- Pt (111) on IrSi (010): ML-r2SCAN+rVV10 (remark: this method failed a lab check) reversible work per unit area to separate the interface into two free surfaces 4.17 J m-2
- Hf (0001) on Zr-terminated CaZrO3 (010): ML-r2SCAN+rVV10 (remark: this method failed a lab check) reversible work per unit area to separate the interface into two free surfaces 2.22 J m-2
- Zn (0001) on Mo-terminated SrMoO3 (001): ML-r2SCAN+rVV10 (remark: this method failed a lab check) reversible work per unit area to separate the interface into two free surfaces 1.16 J m-2
- La (001) on LaPO4 (010): ML-r2SCAN+rVV10 (remark: this method failed a lab check) reversible work per unit area to separate the interface into two free surfaces 0.93 J m-2
- Ag (001) on Li-terminated LiAlO2 (101): ML-r2SCAN+rVV10 (remark: this method failed a lab check) reversible work per unit area to separate the interface into two free surfaces 0.55 J m-2
- CuAu(101) on HfSiO4(100) (zircon structure): ML-r2SCAN+rVV10 (remark: this method failed a lab check) reversible work per unit area to separate the interface into two free surfaces 0.75 J m-2
- NiAl (110) on Sr-terminated SrZrO3 (010): ML-r2SCAN+rVV10 (remark: this method failed a lab check) reversible work per unit area to separate the interface into two free surfaces 1.14 J m-2
- Fe (110) on YTaO4 (010): ML-r2SCAN+rVV10 (remark: this method failed a lab check) reversible work per unit area to separate the interface into two free surfaces 1.15 J m-2
- AgMg (110) on MoN (0001): ML-r2SCAN+rVV10 (remark: this method failed a lab check) reversible work per unit area to separate the interface into two free surfaces 2.41 J m-2
- Pd (001) on Si-terminated W5Si3 (110): ML-r2SCAN+rVV10 (remark: this method failed a lab check) reversible work per unit area to separate the interface into two free surfaces 4.22 J m-2
- Sb (0001) on Ca-terminated CaTiO3 (010): ML-r2SCAN+rVV10 (remark: this method failed a lab check) reversible work per unit area to separate the interface into two free surfaces 0.36 J m-2
- Tl (0001) on NbC (110): ML-r2SCAN+rVV10 (remark: this method failed a lab check) reversible work per unit area to separate the interface into two free surfaces 1.88 J m-2
- Cu (001) on MoSi-terminated Mo5Si3 (110): ML-r2SCAN+rVV10 (remark: this method failed a lab check) reversible work per unit area to separate the interface into two free surfaces 3.66 J m-2
- AgMg(110) on Li3PO4(010) (lithiophosphate structure): ML-r2SCAN+rVV10 (remark: this method failed a lab check) reversible work per unit area to separate the interface into two free surfaces 0.49 J m-2
- Al (001) on Ti2N (101): ML-r2SCAN+rVV10 (remark: this method failed a lab check) reversible work per unit area to separate the interface into two free surfaces 2.79 J m-2
- Pd (001) on β-silicon nitride-structured Si3N4 (10−10): ML-r2SCAN+rVV10 (remark: this method failed a lab check) reversible work per unit area to separate the interface into two free surfaces 2.60 J m-2
- Zr (0001) on NiGe (111): ML-r2SCAN+rVV10 (remark: this method failed a lab check) reversible work per unit area to separate the interface into two free surfaces 3.75 J m-2
- Pt (111) on WO3 (010): ML-r2SCAN+rVV10 (remark: this method failed a lab check) reversible work per unit area to separate the interface into two free surfaces 0.52 J m-2
- Ni (111) on WO3 (010): ML-r2SCAN+rVV10 (remark: this method failed a lab check) reversible work per unit area to separate the interface into two free surfaces 0.92 J m-2
- Au (111) on LaAlO3 (11−20): ML-r2SCAN+rVV10 (remark: this method failed a lab check) reversible work per unit area to separate the interface into two free surfaces 0.83 J m-2
- Pt (111) on Si-terminated Mo3Si (110): ML-r2SCAN+rVV10 (remark: this method failed a lab check) reversible work per unit area to separate the interface into two free surfaces 4.34 J m-2
- Sc (0001) on B-terminated MgB2 (10−14): ML-r2SCAN+rVV10 (remark: this method failed a lab check) reversible work per unit area to separate the interface into two free surfaces 3.33 J m-2
- Mg (0001) on LiTaO3 (11−20): ML-r2SCAN+rVV10 (remark: this method failed a lab check) reversible work per unit area to separate the interface into two free surfaces 1.04 J m-2
- Ru (0001) on B-terminated W2B (001): ML-r2SCAN+rVV10 (remark: this method failed a lab check) reversible work per unit area to separate the interface into two free surfaces 5.20 J m-2